Surrogate-model predictions

When I4/mmm Pt<sub>2</sub>Si (101) on an I-42d AgAlSe<sub>2</sub> (101) substrate is calculated with estimated r²SCAN+rVV10 (remark: this method failed a lab check: work of separation), the work of separation is 1.2 J/m².
We ran estimated r²SCAN+rVV10 on P6<sub>3</sub>/mmc Pt<sub>2</sub>Si<sub>3</sub> (0001) on an I4/mcm Zr<sub>2</sub>Si (001) substrate and found that its work of separation is 3.8 J/m².
When Im-3m Ta (110) on a P4<sub>2</sub>/mnm CoF<sub>2</sub> (100) substrate is calculated with estimated r²SCAN+rVV10 (remark: this method failed a lab check: work of separation), the work of separation is 2.7 J/m².
When I4/m Nb<sub>5</sub>Te<sub>4</sub> (100) on a Pm-3m LaZn (110) substrate is calculated with estimated r²SCAN+rVV10, the work of separation is 1 J/m².
When Pa-3 SrN<sub>2</sub>O<sub>6</sub> (100) on a P-43m Cu<sub>3</sub>TaS<sub>4</sub> (100) substrate is calculated with estimated r²SCAN+rVV10, the work of separation is 0.4 J/m².
We ran estimated r²SCAN+rVV10 on P-3m1 Sc<sub>2</sub>C (0001) on a C2/c Nb<sub>2</sub>O<sub>5</sub> (100) substrate (remark: this method failed a lab check: work of separation) and found that its work of separation is 4.8 J/m².
We ran estimated r²SCAN+rVV10 on C2/c YNbO<sub>4</sub> (22-1) on a R-3m GeSb<sub>2</sub>Te<sub>4</sub> (0001) substrate and found that its work of separation is 0.3 J/m².
We ran estimated r²SCAN+rVV10 on F-43m ZnS (110) on a Pnma SrTa<sub>2</sub>O<sub>6</sub> (001) substrate and found that its work of separation is 0.6 J/m².